Formula & Space group & Theory & Predicted bandgap [eV] \\
\hline
GaHf2TaO8 & I-42m, tetragonal & ML-GW (G0W0 from r2SCAN) & 5.6 \\
Ca2CuLuO3Te & P4/nmm & ML-HSE06 & 2.4 \\
GaPaV2F8 & Cmmm & ML-HSE06 & 1.7 \\
PbSbO2I & Cmcm, orthorhombic & ML-HSE06 & 2.6 \\
Zn2AuInO4 & P63/mmc, hexagonal & an ML model of an optimally tuned hybrid with spin-orbit coupling & 1.8 \\
LaLu3CuBTe8 & I4/mmm, tetragonal & ML-HSE06 & 0.6 \\
K2Na2Mg12AlGa3O20 & P-1 & ML-PBE0 & 5.9 \\
Cs2AgI3 & Pnma, orthorhombic & ML-HSE06 & 3.9 \\